Surrogate-model predictions

wurtzite beryllium oxide, migration of the Cu_Be–Va_Be pair, q=-2 by ML-estimated DFT-r2SCAN => migration barrier 1.92 eV
m-hafnium oxide, B–Sc defect pair (BHf–ScHf) by surrogate DFT-HSE06 => pairing energy for B_Hf²⁻ + Sc_Hf⁻ → (B_Hf–Sc_Hf)³⁻ (positive if bound) -0.19 eV
tetragonal rutile tin dioxide, Ge–Na defect pair (GeSn–NaSn) by ML-predicted DFT-HSE06 => pairing energy for Ge_Sn⁺ + Na_Sn⁺ → (Ge_Sn–Na_Sn)²⁺ (positive if bound) 0.59 eV
wurtzite AlN in P63mc, Ge on Al's site next to interstitial Na by surrogate DFT-HSE06 (remark: shallow levels aren't counted) => trap level Et − Ev (0/2+) 3.94 eV
cubic scandium oxide in Ia3̄, #206, Al–Cl defect pair (Al_Sc–Clᵢ) by estimated DFT-HSE06 (remark: shallow levels aren't counted) => trap depth Ec − Et (0/+) 2.66 eV
bixbyite indium oxide, migration of the N_O–Va_O pair, q=-1 by ML-predicted DFT-HSE06 => migration barrier 2.45 eV
β-gallium oxide in C2/m, #12, As–Cl defect pair (As_Ga–Clᵢ) by estimated DFT-HSE06 => pairing energy for As_Ga⁰ + Clᵢ⁰ → (As_Ga–Clᵢ)⁰ (positive if bound) 0.69 eV
β-silicon nitride, Lu–N defect pair (Lu_Si–Nᵢ) by ML-predicted DFT-HSE06 => pairing energy for Lu_Si⁻ + Nᵢ⁺ → (Lu_Si–Nᵢ)⁰ (positive if bound) 1.3 eV